Estimated by a model fitted to DFT

compound, symmetry, system, functional, result
polar orthorhombic HfO2, -, In on Hf's site next to Ti on Hf's site, ML-estimated HSE06, energy released by the reaction In_Hf(0) + Ti_Hf(0) → In_Hf–Ti_Hf(0) 0.21 eV
"Hf0.5Zr0.5O2 in hafnia's polar orthorhombic form, with Hf and Zr in alternate (001) planes", -, V_Hf-V_Hf complex, ML-estimated HSE06, complex binding energy with E_F at the conduction band's bottom -1.38 eV
rock-salt MgO, -, pair made of an interstitial vanadium atom and an interstitial cobalt atom, ML-predicted HSE06, "binding energy Eb (Co_i^2+ + vanadium_i^2+ → (Co_i–vanadium_i)^4+, energy cost of separating the pair) -1.11 eV"
bixbyite In2O3, Ia-3, Nb at an In site next to the In vacancy, surrogate HSE06, association energy for Nb_In(+2) + v_In(+1) → Nb_In–v_In(+3) 0.28 eV
zinc-blende SiGe, -, "missing Si atom beside substitutional O on the Si sublattice, an ordered alloy", estimated HSE06, "complex binding energy, O_Si(0) + v_Si(-1) → O_Si–v_Si(-1) 1.31 eV"
4H-SiC, -, nearest-neighbor pair of O at a Si site and substitutional Mg on the Si sublattice, ML-predicted HSE06, pair binding energy (Mg_Si(-1) + O_Si(+1) → Mg_Si–O_Si(0)) 2.2 eV
bulk hexagonal BN, -, B_N-Ge_B pair, ML-predicted HSE06, pair binding energy for a Fermi level at the conduction band's bottom 0.36 eV
diamond cubic Si, Fd-3m, "interstitial vanadium (V, which isn't a vacancy) next to interstitial vanadium (V, which isn't a vacancy)", ML-predicted HSE, association energy for Fermi energy at the conduction band edge (positive means attraction) 1.5 eV
C, Fd-3m, B in place of one C atom paired with a H_i interstitial, ML-predicted HSE06, reaction energy gain for B_C(-1) + H_i(+1) → B_C–H_i(0) 2.07 eV
InGaZnO4, P2/m, "Na-on-In substitution in the first coordination shell of the Na-on-Ga substitution, an ordered alloy", ML-estimated HSE06, pair binding energy (Na_Ga(0) + Na_In(-1) → Na_Ga–Na_In(-1)) 0.8 eV
Si2N2O, Cmc21, first-neighbour pair formed by Cl substituting for O and N occupying one O site, ML-estimated HSE06, binding energy (positive if they attract) (Cl_O(+1) + N_O(0) → Cl_O–N_O(+1)) 0.05 eV
2H-MoS2, P63/mmc, La_Mo-P_S pair, ML-estimated HSE06, binding energy for E_F pinned at the conduction band's bottom -0.59 eV
monoclinic ZrO2, -, C on O's site next to Na on Zr's site, ML-estimated HSE06, binding energy (positive if they attract) (C_O(+6) + Na_Zr(-3) → C_O–Na_Zr(+3)) 4.13 eV
θ-Al2O3, C2/m, nearest-neighbor pair of N substituting for O and substitutional As on the O sublattice, ML-HSE06, binding energy (Fermi level at the valence band's top) 0.5 eV
zircon (ZrSiO4), -, Ga atom occupying a Si site next to a Sr_Zr substitution, ML-HSE06, defect-pair binding energy for Ga_Si(-1) + Sr_Zr(0) → Ga_Si–Sr_Zr(-1) 0.23 eV
zinc-blende GaAs, -, complex of the Sr_Ga substitutional defect and a single Sn atom replacing Ga at nearest-neighbour separation, surrogate HSE06, neutral-state association energy 1.53 eV
alpha-quartz SiO2, P3221, first-neighbour pair formed by C at a site normally held by O and O substituting for Si, estimated HSE06, "complex binding energy, C_O(0) + O_Si(-1) → C_O–O_Si(-1) 4.82 eV"
β-Si3N4, -, C_N-Ga_N complex, ML-HSE06, association energy for C_N(-1) + Ga_N(-1) → C_N–Ga_N(-2) -0.2 eV
wurtzite BeO, -, Ti_Be-Cr_i pair, surrogate HSE06, neutral complex dissociation energy 1.65 eV
wurtzite ZnO, -, nearest-neighbor pair of interstitial nickel and substitutional gallium on the zinc sublattice, estimated HSE06, binding energy (positive if they attract) (Fermi level at the valence band's top) -1.23 eV
2H-WSe2, P63/mmc, nearest-neighbor pair of Ti at a W site and a Sc_W substitution, ML-HSE06, binding energy (positive if they attract) (Sc_W(-1) + Ti_W(-1) → Sc_W–Ti_W(-2)) -0.19 eV
wurtzite AlN, P63mc, Zn substituting for Al next to interstitial N, ML-estimated HSE06, binding energy associated with Zn_Al(0) + N_i(+2) → Zn_Al–N_i(+2) 1.82 eV
rutile TiO2, P42/mnm, single Mo atom replacing Ti with Hf occupying one Ti site as its nearest neighbour, ML-HSE06, association energy for Hf_Ti(0) + Mo_Ti(+2) → Hf_Ti–Mo_Ti(+2) 0.01 eV
beta-Ga2O3, C2/m, Li in place of one Ga atom paired with a vacancy on the Ga site, estimated HSE06, equilibrium binding energy at the conduction band's bottom -1.68 eV
rhombohedral LaAlO3, -, nearest-neighbor pair of Sr at an Al site and Hf substituting for Al, ML-predicted HSE06, binding energy (positive if they attract) (Hf_Al(+1) + Sr_Al(+2) → Hf_Al–Sr_Al(+3)) -0.16 eV
hexagonal GeO2, -, Sr occupying one Ge site adjacent to the Ti_Ge substitutional defect, surrogate HSE06, fixed-charge binding energy (q = 0) 0.85 eV
germanium, -, K_i interstitial beside N in place of one Ge atom, estimated HSE06, binding energy (positive if they attract) (N_Ge(-1) + K_i(+1) → N_Ge–K_i(0)) 1.01 eV